Estimates for ideal, clean interfaces

formula & theory & work of separation [J/m²] \\
\hline
P63/mmc Ti(0001) on Fm-3m Pt(111) & ML-estimated r²SCAN+rVV10 & 6.42 \\